1. Bi₁₀Ce₃Sr₉Na₃ [P2₁3, #198]: ML-r²SCAN shifted to the HSE06 gap with spin–orbit coupling refractive index at 589 nm 3.4
2. Sc₂GeO₅ [Pnma, #62]: ML-r²SCAN cohesive energy 6.3 eV/atom